| compound | method | interface energy [J/m²] |
|---|---|---|
| MoNi3/InGaP2(001) Schottky contact | ML-r2SCAN | 0.2 |
| VSi2/ZnS(001) Schottky contact | ML-r2SCAN | 1.6 |
| HfRh/CdTe(001) Schottky contact | ML-r2SCAN | 0.4 |
| Nb2AlC/CdS(10-10) Schottky contact | ML-r2SCAN | -0.2 |
| C49-TiSi2 on β-Ga2O3(100) | ML-r2SCAN | -1.6 |
| AuZn/Si(001) Schottky contact | ML-r2SCAN | 0.8 |
| BeAu/InAlAs2(110) Schottky contact | ML-r2SCAN | 0.7 |
| VRh/AlN(0001) Schottky contact | ML-r2SCAN | 1.8 |